C28H26N4O4 in P-1; ML-r2SCAN+rVV10 shifted to the HSE06 gap; refractive index n (λ → ∞): 1.8